amorphous Hf0.47Si0.39Ta0.14O2.07
functional: ML-r2SCAN+rVV10
remark: a learned potential made the glass
E_form: -3.3 eV atom⁻¹

trigonal CsVTeO6 in P312, no. 149, neutral missing oxygen atom (Va_{O}), O-rich chemical potentials
functional: ML-DFT-r2SCAN
E_form: 1.4 eV

Cs10K5PuMn6Br30 in Pnma
functional: ML-DFT-HSE06
predicted band-gap energy: 3.2 eV

P2/c YTaO4(001) on Pnma YScO3(100)
functional: ML-r2SCAN+rVV10 with HSE06 band edges
VBO (YTaO4 relative to YScO3): -0.4 eV

SrCaTaNbO7 in P21/c
functional: ML-r2SCAN0
remark: without LO-TO splitting
highest-frequency Γ mode without LO–TO splitting: 919 cm⁻¹

amorphous silicon aluminum zirconium oxynitride (Al/(Si+Al+Zr) = 0.13, Zr/(Si+Al+Zr) = 0.08, N/(N+O) = 0.6)
functional: ML-DFT-r2SCAN
remark: a learned potential made the glass
static k value: 8

monoclinic Ho3Sc2Ag3S6O3 in P2_1/c, no. 14, vacancy-mediated silver self-diffusion, ion charge: 1, path: the easiest
functional: ML-HSE06 on a learned potential's paths
migration energy barrier: 0.3 eV

monoclinic BaCa4S5 (barium calcium sulfide) in C2/m, no. 12
functional: ML-r2SCAN+rVV10
remark: without LO-TO splitting
highest-frequency Γ mode without LO–TO splitting: 299 cm⁻¹

monoclinic La5Nd2Dy3O15 (lanthanum neodymium dysprosium oxide) in P2_1, no. 4
functional: ML-r2SCAN+rVV10, without spin-orbit coupling, averaged at 300 K, over all directions
direction-averaged hole mass: 4 m₀

rhombohedral AgIn5Hf2(BO3)8 in R-3, no. 148
functional: ML-DFT-HSE06
predicted band-gap energy: 3.9 eV

Cl dissolved in Mo at 750 K
functional: ML-DFT-r2SCAN
grain boundary segregation free energy: -2.2 eV

hexagonal Na7LiTh4U4N16 in P6_3mc, no. 186
functional: ML-DFT-r2SCAN
electronic contribution to the dielectric constant: 6.6

orthorhombic Cu3BSe2S2 in Fmm2, no. 42
functional: ML-DFT-r2SCAN
remark: without LO-TO splitting
highest-frequency Γ mode without LO–TO splitting: 596 cm⁻¹

Ir(111)–Si-terminated RuSi(111) (caesium chloride type) interface
functional: ML-r2SCAN+rVV10
remark: this method failed a lab check
separation work: 3.9 J/m^2

BeAl2SnAs4 in Pmn21, (110) surface
functional: an ML model of the study of adsorption in HSE06 (starting from r2SCAN's structures)
Ead of H using HSE06: 0.3 eV

orthorhombic Pb2Cu3O2(NO3)2(ReO3)2 in Cmc2_1, no. 36
functional: ML-r2SCAN+rVV10
conduction-band effective mass: 7 m₀